ML-HSE06 on a learned potential's paths gives Sr diffusion via vacancies in Zr7Hf7Sr4O32 in No. 49 (ion charge: 2, path: the easiest) a migration barrier of 2.28 eV. ML-r²SCAN+U on a learned potential's paths predicts that migration of the Sc interstitial in Cu3Mn2Sc2Li3O13 in No. 8 (ion charge: 3, path: the easiest) has a migration barrier of 1.34 eV. ML-HSE06 on a learned potential's paths predicts that Ni diffusion via vacancies in Bi2NiO4 in No. 109 (ion charge: 2, path: the easiest) has a migration barrier of 1.92 eV. ML-HSE06 on a learned potential's paths gives Ba migration by the interstitial mechanism in Ba2CaRuSb3 in Cmce (path: the easiest) a migration barrier of 0.50 eV. ML-HSE06 on a learned potential's paths gives Ni diffusion via vacancies in wolframite WNiO4 (ion charge: 2, path: the easiest) a migration barrier of 1.83 eV. ML-r²SCAN on a learned potential's paths gives migration of the Zn interstitial in ZnS in No. 186 (ion charge: 2, path: the easiest) a migration barrier of 0.57 eV. ML-r²SCAN on a learned potential's paths gives migration of the W interstitial in W5RhIrNb2 in No. 63 (path: the easiest) a migration barrier of 0.65 eV. ML-r²SCAN on a learned potential's paths predicts that Au diffusion via vacancies in AuAgTe2 in No. 71 (path: the easiest) has a migration barrier of 0.85 eV. ML-r²SCAN on a learned potential's paths gives N diffusion via vacancies in TiHf8ScN12 in No. 12 (path: the easiest) a migration barrier of 2.93 eV. ML-r²SCAN on a learned potential's paths gives migration of the Be interstitial in Be7SrSiGe7O24 in No. 44 (ion charge: 2, path: the easiest) a migration barrier of 1.03 eV. ML-r²SCAN+rVV10 on a learned potential's paths predicts that migration of the Mg interstitial in VMg3Se4 in No. 221 (ion charge: 1, path: the easiest) has a migration barrier of 0.54 eV. ML-HSE06 on a learned potential's paths gives migration of the F interstitial in ThRbS2F in No. 2 (ion charge: -1, path: the easiest) a migration barrier of 0.54 eV. ML-r²SCAN on a learned potential's paths gives migration of the O interstitial in ZrNi2O4 in No. 91 (path: the easiest) a migration barrier of 0.80 eV. ML-r²SCAN on a learned potential's paths gives As diffusion via vacancies in Si2InAs in No. 122 (path: the easiest) a migration barrier of 1.93 eV. ML-r²SCAN on a learned potential's paths gives migration of the Ru interstitial in SnRu3Sc2 in No. 164 (path: the easiest) a migration barrier of 0.42 eV. ML-r²SCAN+rVV10 on a learned potential's paths gives Te diffusion via vacancies in PbTe in No. 225 (ion charge: -2, path: the easiest) a migration barrier of 1.57 eV.